Estimated by a model fitted to DFT

A complex of N substituting for O and substitutional Y on the Ga sublattice in InGaZnO4 (P2/m) (an ordered alloy) was studied in estimated HSE06, where its complex binding energy, N_O(0) + Y_Ga(0) → N_O–Y_Ga(0) equals -0.25 eV.
Within ML-predicted HSE06, the 1NN complex of an interstitial C atom with a single Si atom replacing C in cubic diamond (C) is found to have a binding energy at E_F = the conduction band's bottom of 2.79 eV.
Within estimated HSE06, the first-neighbour pair formed by Ta occupying one Hf site and Mn occupying one Hf site in monoclinic HfO2 is found to have a stabilization energy of the pair in Mn_Hf(-2) + Ta_Hf(+1) → Mn_Hf–Ta_Hf(-1) of 0.66 eV.
Within ML-HSE06, the P_La-C_i complex in hexagonal La2O3 (P-3m1) is found to have a neutral-state association energy of 3.08 eV.
Within surrogate HSE06, a C_Ge substitution paired with interstitial Ge in germanium is found to have a binding energy of the pair in charge state 0 of 1.18 eV.
A nearest-neighbor pair of a Ti_Ga substitution and strontium replacing a gallium atom in wurtzite GaN was studied in ML-HSE06, where its reaction energy gain for Sr_Ga(0) + Ti_Ga(+1) → Sr_Ga–Ti_Ga(+1) equals 0.42 eV.
Within estimated HSE06, the Al_Si-Se_C pair in 3C-SiC (F-43m) is found to have a binding energy of the neutral pair of 3.31 eV.
Within ML-predicted HSE06, the Te_O-K_i pair in α-quartz SiO2 is found to have a binding energy (positive if they attract) (between neutral defects) of 1.46 eV.